ML-r²SCAN gives Tl2F3 [C2/m] (remark: without LO-TO splitting) a highest zone-center phonon frequency of 373 cm-1.
ML-r²SCAN gives Y2Fe2In [Cmmm] (remark: without LO-TO splitting) a highest zone-center phonon frequency of 230 cm-1.
ML-r2SCAN+U predicts that TiSnF6 [R-3] (remark: without LO-TO splitting) has a highest zone-center phonon frequency of 597 cm-1.
ML-r2SCAN+U gives Gd3Mg2CuBi3O12 [P21/c] (remark: without LO-TO splitting) a highest zone-center phonon frequency of 638 cm-1.
ML-r2SCAN+rVV10 gives BaBr2 [Pnma] (remark: without LO-TO splitting) a highest zone-center phonon frequency of 141 cm-1.
ML-r²SCAN predicts that Cs2NaCo(CN)6 [P21/c] (remark: without LO-TO splitting) has a highest zone-center phonon frequency of 2277 cm-1.
ML-r2SCAN+U predicts that Co3Ga4(PO4)6 [P-1] (remark: without LO-TO splitting) has a highest zone-center phonon frequency of 1205 cm-1.
ML-r²SCAN gives Np2UCrAg2O12 [P4/mmm] (remark: without LO-TO splitting) a highest zone-center phonon frequency of 831 cm-1.
ML-r2SCAN+rVV10 gives ReSeS [P-1] (remark: without LO-TO splitting) a highest zone-center phonon frequency of 433 cm-1.
ML-r²SCAN predicts that ZnSeO3·2H2O [P21/c] (remark: without LO-TO splitting) has a highest zone-center phonon frequency of 3582 cm-1.
ML-r2SCAN+rVV10 predicts that K2NaAlAs2 [Ibam] (remark: without LO-TO splitting) has a highest zone-center phonon frequency of 327 cm-1.
ML-r²SCAN predicts that Ba2Ag2CoO2Te2 [I4/mmm] (remark: without LO-TO splitting) has a highest zone-center phonon frequency of 385 cm-1.
ML-r2SCAN+U+rVV10 predicts that Cs3Mn2Br7 [I4/mmm] (remark: without LO-TO splitting) has a highest zone-center phonon frequency of 187 cm-1.
ML-r²SCAN predicts that PdFeVSe4 [Cm] (remark: without LO-TO splitting) has a highest zone-center phonon frequency of 285 cm-1.
ML-r2SCANh gives PrAlO3 [Pnma] (remark: without LO-TO splitting) a highest zone-center phonon frequency of 771 cm-1.
ML-r²SCAN gives BaSrNi4Ge2 [R-3m] (remark: without LO-TO splitting) a highest zone-center phonon frequency of 285 cm-1.
ML-r2SCAN+U predicts that Y2MoO6 [I41/acd] (remark: without LO-TO splitting) has a highest zone-center phonon frequency of 933 cm-1.
ML-B3LYP predicts that Ca3Be2Si2S9 [P21/m] (remark: without LO-TO splitting) has a highest zone-center phonon frequency of 655 cm-1.
ML-r2SCAN+rVV10 gives MgZnInTeP5 [P-1] (remark: without LO-TO splitting) a highest zone-center phonon frequency of 437 cm-1.
ML-r2SCAN+U predicts that BaMn3CoP4O16 [P21] (remark: without LO-TO splitting) has a highest zone-center phonon frequency of 1179 cm-1.
ML-r2SCAN+U predicts that FeNbO4 [I-4m2] (remark: without LO-TO splitting) has a highest zone-center phonon frequency of 806 cm-1.
ML-r²SCAN gives RbTbP4O12 [P21/c] (remark: without LO-TO splitting) a highest zone-center phonon frequency of 1333 cm-1.
ML-r2SCAN+U predicts that Ba3CdCo2O6 [C2] (remark: without LO-TO splitting) has a highest zone-center phonon frequency of 614 cm-1.
ML-r2SCAN+U predicts that Mn11Ge2O2F28 [P-1] (remark: without LO-TO splitting) has a highest zone-center phonon frequency of 678 cm-1.